Estimates, from a fitted model

Table. ML-estimated band gap [eV].
CoInMn<sub>6</sub>Ca<sub>3</sub>P<sub>8</sub>, 0.41
Ba<sub>3</sub>BiP<sub>3</sub>O<sub>12</sub>, 4.01
Hf<sub>3</sub>Rb<sub>2</sub>Cl<sub>12</sub>O, 5.01
InC<sub>2</sub>H<sub>6</sub>SeCl<sub>3</sub>, 3.25
Zn<sub>3</sub>Rb<sub>2</sub>I<sub>8</sub>, 3.91
SnZnSrSe<sub>4</sub>, 2.13
Cd<sub>2</sub>InNaSe<sub>4</sub>, 2.12
SnZnNa<sub>2</sub>S<sub>4</sub>, 2.59
Co<sub>0.9</sub>Mn<sub>0.1</sub>Cl<sub>2</sub>, 3.80
RuPd<sub>2</sub>O<sub>4</sub>, 0.63
Si<sub>0.2</sub>Ru<sub>0.8</sub>O<sub>2</sub>, 0.64
RbNdGe<sub>0.95</sub>Nb<sub>0.05</sub>S<sub>4</sub>, 3.02
CrAgTa0.2P1.8S6, 1.24
Al<sub>0.69</sub>In<sub>0.31</sub>Se, 2.27
Ge<sub>2</sub>PBr<sub>5</sub>, 3.09
Bi<sub>4</sub>Co<sub>3</sub>O<sub>9</sub>, 2.16
Zr<sub>3</sub>Ba<sub>4</sub>O<sub>10</sub>, 4.63
La3W(BrO2)3, 3.58
SnGa<sub>2</sub>Li<sub>2</sub>Se<sub>6</sub> [Cc, monoclinic], 2.28
Co<sub>2</sub>Te<sub>2.85</sub>Se<sub>0.15</sub>O<sub>8</sub>, 3.46
Fe0.99Mn0.01Sc2S4, 1.74
TlSbAs2S6, 1.89
Pb<sub>0.17</sub>Ba<sub>0.83</sub>Se, 2.23
SrLa2ZnO5 [I4/mcm], 4.78